Estimated by a model fitted to DFT

With surrogate HSE, we obtain for Sn on Si's site next to Sn on Si's site in α-quartz SiO2 (P3221) a complex binding energy ((Sn_Si-Sn_Si)⁰ formed from Sn_Si⁰ + Sn_Si⁰, positive means attraction) of -0.15 eV.
With ML-HSE, we obtain for a fluorine–carbon defect pair (F_i–C_i) in wurtzite gallium(III) nitride (remark: shallow levels aren't counted) a transition level ε(+1/+2) measured down from the CBM of 2.99 eV.
With ML-predicted HSE, we obtain for a nitrogen–beryllium defect pair (N_i–Be_Zn) in cubic zinc(II) selenide (remark: shallow levels aren't counted) a transition level ε(-1/0) measured from the VBM of 1.08 eV.
With surrogate r²SCAN, we obtain for migration of the antimony interstitial in hafnium orthosilicate (HfSiO4) (I4_1/amd, #141) (zircon-type, +5 charge state) a migration barrier of 1.91 eV.
With estimated HSE, we obtain for a lithium–arsenic defect pair (Li_i–As_In) in zinc-blende indium(III) phosphide (F-43m, #216) a complex binding energy ((As_In-Li_i)⁺¹ formed from As_In⁰ + Li_i⁺¹, positive means attraction) of 0.38 eV.
Calculations on a copper–bromine defect pair (Cu_i–Br_O) in monoclinic hafnium dioxide with ML-predicted HSE yield a complex binding energy ((Br_O-Cu_i)⁺² formed from Br_O⁺¹ + Cu_i⁺¹, positive means attraction) of 0.18 eV.
Calculations on a magnesium–arsenic defect pair (MgLa–AsO) in A-lanthanum(III) oxide with ML-predicted HSE (remark: shallow levels aren't counted) yield a transition level ε(-1/0) measured from the VBM of 2.79 eV.
With ML-predicted HSE, we obtain for Zr on Ga's site next to interstitial Be in beta-Ga2O3 (C2/m) (remark: shallow levels aren't counted) a transition level ε(+1/+3) measured from the VBM of 3.6 eV.
Calculations on W on Ge's site next to interstitial H in rutile GeO2 (P42/mnm) with ML-predicted HSE (remark: shallow levels aren't counted) yield a transition level ε(0/+1) measured down from the CBM of 0.04 eV.
With ML-estimated HSE, we obtain for migration of the tungsten interstitial in carborundum (SiC) (F-43m, #216) (3C, +4 charge state) a migration barrier of 3.12 eV.
Calculations on a carbon–lithium defect pair (C_i–Li_Hf) in ordered Hf0.5Zr0.5O2 (Pc, #7) (atomically ordered alloy) with ML-HSE yield a complex binding energy ((Li_Hf-C_i)⁻⁵ formed from Li_Hf⁻³ + C_i⁻², positive means attraction) of -0.45 eV.
Calculations on Co migration by the interstitial mechanism in ZnO (P63mc) (wurtzite, charge +3) with ML-HSE yield a migration barrier of 1.25 eV.
Calculations on a fluorine–carbon defect pair (FP–CP) in cubic gallium(III) phosphide with ML-predicted HSE (remark: shallow levels aren't counted) yield a transition level ε(-1/0) measured down from the CBM of 0.81 eV.
With ML-estimated HSE, we obtain for a lithium–carbon defect pair (Li_i–C_i) in 2H-tungsten(IV) selenide (P6_3/mmc, #194) (remark: shallow levels aren't counted) a transition level ε(+1/+2) measured from the VBM of 0.42 eV.
Calculations on a phosphorus–fluorine defect pair (PBe–FO) in wurtzite beryllia with ML-estimated HSE (remark: shallow levels aren't counted) yield a transition level ε(0/+2) measured from the VBM of 5.23 eV.
Calculations on Ge migration by the interstitial mechanism in Cu2O (Pn-3m) (cuprite, charge +2) with ML-r²SCAN yield a migration barrier of 0.52 eV.